Surrogate-model predictions

When I41md NbAs(103) on P4/mbm YB4(100) is calculated with ML-estimated r2SCAN+rVV10, the ideal work of separation (W_sep) is 2 J m⁻².
We ran ML-estimated r2SCAN+rVV10 on P63/mmc Mg(10-11) on Cmcm ScSi(001) and found that its ideal work of separation (W_sep) is 1.6 J m⁻².
We ran ML-estimated r2SCAN+rVV10 on the interface between Y (0001) and rock salt-type TiN (110) (remark: this method has passed no lab check, and failed one on pairs that react) and found that its separation work is 3.7 J m⁻².
When the Pnma ZrPtGe (100)/Pnma NdScO₃ (101) interface is calculated with ML-estimated r2SCAN+rVV10 (remark: this method failed a lab check: work of separation), the ideal work of separation (W_sep) is 2.4 J m⁻².
When the Cmcm ZrGe₂ (010)/Pnma Ni₂Si (001) interface is calculated with ML-estimated r2SCAN+rVV10, the ideal work of separation (W_sep) is 3.5 J m⁻².
We ran ML-estimated r2SCAN+rVV10 on the P-3m1 Ge₂Sb₂Te₅ (0001)/P6₃mc CdSe (0001)A interface and found that its ideal work of separation (W_sep) is 0.3 J m⁻².
We ran ML-estimated r2SCAN+rVV10 on the F-43m NiMnSb (100)/I4/mcm Hf₂Ge (211) interface and found that its ideal work of separation (W_sep) is 3.3 J m⁻².
When the P4₂/mnm TaO₂ (100)/Fm-3m NiSi₂ (111) interface is calculated with ML-estimated r2SCAN+rVV10, the ideal work of separation (W_sep) is 1 J m⁻².
We ran ML-estimated r2SCAN+rVV10 on the P6₃/m Ti₃Se₄ (10-10)/I4/mmm TiAl₃ (101) interface and found that its ideal work of separation (W_sep) is 1.8 J m⁻².
We ran ML-estimated r2SCAN+rVV10 on the R-3m SrUO₄ (01-12)/P3₂21 CaIr₂P₂ (0001) interface and found that its ideal work of separation (W_sep) is 1.2 J m⁻².
When the Cmcm TiSi₂ (001)/I4/mmm VNi₃ (101) interface is calculated with ML-estimated r2SCAN+rVV10, the ideal work of separation (W_sep) is 4.6 J m⁻².
We ran ML-estimated r2SCAN+rVV10 on the Pm-3m TmAu (110)/I4/mmm CsAuCl₃ (001) interface (remark: this method failed a lab check: work of separation) and found that its ideal work of separation (W_sep) is 1.2 J m⁻².
We ran ML-estimated r2SCAN+rVV10 on the P-3m1 Ta₂C (0001)/Fm-3m Li₂O (111) interface (remark: this method failed a lab check: work of separation) and found that its ideal work of separation (W_sep) is 2 J m⁻².
We ran ML-estimated r2SCAN+rVV10 on the Pm-3m LaCd (110)/Pbam Bi₂Al₄O₉ (010) interface (remark: this method failed a lab check: work of separation) and found that its ideal work of separation (W_sep) is 2 J m⁻².
We ran ML-estimated r2SCAN+rVV10 on the Fm-3m MgO (100)/P-3m1 CaCd₂Sb₂ (10-11) interface and found that its ideal work of separation (W_sep) is 0.4 J m⁻².
We ran ML-estimated r2SCAN+rVV10 on the P6₃/mmc Ru (10-10)/P-1 Nb₂Se₉ (001) interface (remark: this method failed a lab check: work of separation) and found that its ideal work of separation (W_sep) is 2.9 J m⁻².